Output of a DFT surrogate for real and hypothetical materials (not calculations).

Calculations on La$_{2}$Sn(SeO$_{3}$)$_{4}$ [Ibam] with ML-r²SCAN and HSE06 yield a static dielectric constant of 11.1.

With ML-r²SCANh, we obtain for Y$_{2}$MgSnO$_{6}$ [R3] a static dielectric constant of 13.1.

Calculations on Pb$_{2}$HfThO$_{6}$ [R3m] with ML-HSE06 hybrid DFT yield a static dielectric constant of 70.

Calculations on Na$_{2}$Li(NH$_{2}$)$_{3}$ [P4$_{2}$/m] with ML-r2SCAN meta-GGA yield a static dielectric constant of 9.1.

With ML-HSE06 hybrid DFT, we obtain for Hg$_{3}$WO$_{6}$ [R3] a static dielectric constant of 25.1.

Calculations on NaOH·H$_{2}$O [P2$_{1}$/c] with ML-r2SCAN meta-GGA yield a static dielectric constant of 5.43.

With ML-PBE0, we obtain for ZnHfF$_{6}$ [Fm$\bar{3}$m] a static dielectric constant of 6.31.

Calculations on Mg$_{7}$ZnBi$_{8}$O$_{24}$ [Pnma] with ML-r²SCAN+U and HSE06 yield a static dielectric constant of 21.2.

With ML-r²SCAN+U and HSE06, we obtain for PdWF$_{6}$ [R$\bar{3}$] a static dielectric constant of 5.66.

With ML-r2SCAN meta-GGA, we obtain for Zn$_{2}$SiGeN$_{4}$ [I$\bar{4}$] a static dielectric constant of 9.7.

With ML-r²SCAN and HSE06, we obtain for RbLaO$_{2}$ [R$\bar{3}$m] a static dielectric constant of 19.2.

With ML-r2SCAN meta-GGA, we obtain for Hg2BeNiO4 [I-42m] a static dielectric constant of 19.6.

Calculations on Dy2SnS5 [Pbam] with ML-r2SCAN meta-GGA yield a static dielectric constant of 19.1.

With ML-r²SCANh, we obtain for MgZnSeS [P$\bar{3}$m1] a static dielectric constant of 9.4.

With ML-HSE06 hybrid DFT, we obtain for KTiIO$_{6}$ [P312] a static dielectric constant of 9.5.

With ML-r2SCAN meta-GGA, we obtain for Y$_{3}$InAg$_{10}$Te$_{10}$ [C2/c] a static dielectric constant of 25.9.

With ML-r²SCAN0, we obtain for Ba$_{2}$Hf$_{3}$O$_{8}$ [C2/m] a static dielectric constant of 13.8.

Calculations on NaCu2PSe4 [I-42m] with ML-r2SCAN meta-GGA yield a static dielectric constant of 11.2.

With ML-r2SCAN meta-GGA, we obtain for LiGaTi2O6 [R3] a static dielectric constant of 26.2.

Calculations on ordered Sr$_{0.2}$Ca$_{0.8}$Se [I4/mmm] with ML-r²SCAN and r²SCAN+rVV10 yield a static dielectric constant of 10.8.

With ML-r2SCAN meta-GGA, we obtain for LaAcBe$_{2}$O$_{5}$ [I$\bar{4}$] a static dielectric constant of 32.4.

With ML-r2SCAN meta-GGA, we obtain for ScNbO$_{4}$ [C2/c] a static dielectric constant of 29.5.

With ML-r²SCAN+U and HSE06, we obtain for NiP$_{4}$O$_{11}$ [P2$_{1}$/c] a static dielectric constant of 4.64.

Calculations on Y$_{2}$AlNbO$_{6}$ [P$\bar{1}$] with ML-r²SCAN+U and HSE06 yield a static dielectric constant of 18.1.